1. amorphous Ge58Zr38N4 oxide: ML-r2SCAN (remark: a learned potential made the glass) low-frequency dielectric constant 11.5
2. glassy zirconium aluminum zinc oxide (Zr₀.₄₄Al₀.₃Zn₀.₂₆O₁.₅₉): ML-r2SCAN (remark: a learned potential made the glass) low-frequency dielectric constant 16.9
3. glassy niobium lanthanum titanium oxide (Nb₀.₄₁La₀.₃Ti₀.₂₉O₂.₀₅₅): ML-r2SCAN (remark: a learned potential made the glass) low-frequency dielectric constant 25.0
4. amorphous Ge0.52Pb0.2La0.19Ti0.09Ox: ML-r2SCAN (remark: a learned potential made the glass) low-frequency dielectric constant 14.6
5. glassy tantalum titanium bismuth oxide (Ta₀.₄₂Ti₀.₃₂Bi₀.₂₆O₂.₀₈): ML-r2SCAN (remark: a learned potential made the glass) low-frequency dielectric constant 25.4
6. amorphous Ta57Te43 oxide: ML-r2SCAN (remark: a learned potential made the glass) low-frequency dielectric constant 20.8
7. glassy boron silicon zinc oxide (B₀.₇₄Si₀.₂₁Zn₀.₀₅O₁.₅₈): ML-r2SCAN (remark: a learned potential made the glass) low-frequency dielectric constant 3.80
8. glassy Ti-doped SiO₂ (13 cation % Ti): ML-r2SCAN (remark: a learned potential made the glass) low-frequency dielectric constant 4.46
9. glassy Si₃₁.₈La₃.₅O₅₆.₃N₈.₄: ML-r2SCAN (remark: a learned potential made the glass) low-frequency dielectric constant 6.09
10. glassy Sb-Ge-S-As (27 at.% Ge, 23 at.% S and 17 at.% As, balance Sb): ML-r2SCAN (remark: a learned potential made the glass) low-frequency dielectric constant 25.4
11. glassy Nb₃₀.₇Ba₇.₇O₁₆N₄₅.₆: ML-r2SCAN (remark: a learned potential made the glass) low-frequency dielectric constant 26.7
12. amorphous Ga76Ge24 oxide: ML-r2SCAN (remark: a learned potential made the glass) low-frequency dielectric constant 10.5
13. glassy Ta-Y-O (cation ratio Ta:Y = 83:17): ML-r2SCAN (remark: a learned potential made the glass) low-frequency dielectric constant 18.7
14. glassy Si₂₅.₁B₁₂.₄O₅₀N₁₂.₅: ML-r2SCAN (remark: a learned potential made the glass) low-frequency dielectric constant 4.25
15. amorphous Pd80Ba20 oxide: ML-r2SCAN (remark: a learned potential made the glass) low-frequency dielectric constant 14.5
16. glassy barium indium silicon tungsten oxide (Ba₀.₅₃In₀.₃₃Si₀.₁₂W₀.₀₂O₁.₃₂₅): ML-r2SCAN (remark: a learned potential made the glass) low-frequency dielectric constant 14.7
17. amorphous Ta80Zr14Si6 oxide: ML-r2SCAN (remark: a learned potential made the glass) low-frequency dielectric constant 17.9
18. glassy Nb-H-W (26 at.% H and 11 at.% W, balance Nb, 2.137 g/cc): ML-r2SCAN (remark: a learned potential made the glass) low-frequency dielectric constant 16.8
19. glassy (Ge₀.₇₁Si₀.₂₉)O₂: ML-r2SCAN (remark: a learned potential made the glass) low-frequency dielectric constant 5.00
20. amorphous Ag50Ga45Zn5 oxide: ML-r2SCAN (remark: a learned potential made the glass) low-frequency dielectric constant 13.9
21. amorphous Hf59Nb41 oxide: ML-r2SCAN (remark: a learned potential made the glass) low-frequency dielectric constant 20.2
22. glassy In-Si-O (cation ratio In:Si = 77:23): ML-r2SCAN (remark: a learned potential made the glass) low-frequency dielectric constant 13.3
23. amorphous As26Ge17P13Se44: ML-r2SCAN (remark: a learned potential made the glass) low-frequency dielectric constant 11.6
24. amorphous Co44N15H17Ta24 at 1.729 g/cm³: ML-r2SCAN (remark: a learned potential made the glass) low-frequency dielectric constant 15.1